Q: What does ML-r2SCAN meta-GGA give for Cs3CuSe4V4O24 (space group P1)?
A: The electronic permittivity by r2SCAN is 3.56.

Task: estimate the ML-r2SCAN meta-GGA result for Na4RuO4 (space group I4/m).
Answer: electronic permittivity 3.86

Q: What does ML-HSE06, on the structure from r²SCANh give for Sn$_4$AgCu$_6$KO$_{12}$ (space group P1, No. 1)?
A: The electronic permittivity in HSE06 is 4.44.

Task: estimate the ML-r2SCAN meta-GGA result for Dy3FeGaS7 (space group P63).
Answer: electronic permittivity 6.98

Task: estimate the ML-PBEsol+U result for NiCuO2 (space group Cmcm).
Answer: electronic permittivity 8.2

Task: estimate the ML-HSE06 hybrid DFT result for TiNaF$_4$ (space group Pbcn, No. 60).
Answer: electronic permittivity 2.09

Task: estimate the ML-r2SCAN meta-GGA result for PbICl (space group R3m).
Answer: electronic permittivity by r2SCAN 4.91

Q: What does ML-r2SCAN meta-GGA give for Zn$_9$AlTe$_4$PSe$_2$S$_3$ (space group P$\bar{1}$, No. 2)?
A: The electronic permittivity is 6.86.

Q: What does ML-HSE06 hybrid DFT give for NASICON-type BaTi$_4$P$_6$O$_{24}$?
A: The electronic permittivity is 3.27.

Task: estimate the ML-r²SCAN+U and HSE06 result for Mn$_5$Ra$_6$O$_{16}$ (space group Cmce, No. 64).
Answer: electronic permittivity 4.60

Q: What does ML-r2SCAN meta-GGA give for HNO$_3$ (space group P$\bar{1}$, No. 2)?
A: The electronic permittivity by r2SCAN is 2.40.

Q: What does ML-PBEsol+U give for TiZn$_2$O$_4$ (space group Fd$\bar{3}$m, No. 227)?
A: The electronic permittivity is 4.92.